ML-r2SCAN gives CaZrCuIr2O10 (Fddd, no. 70) (remark: without LO-TO splitting) a highest-frequency Γ mode without LO–TO splitting of 773 cm-1.